Machine-learning estimates, not calculations

the NiSi (001) (Pnma)/LuS (100) (Fm-3m) interface was studied in estimated r²SCAN+rVV10, where its work of separation equals 1.9 J m-2.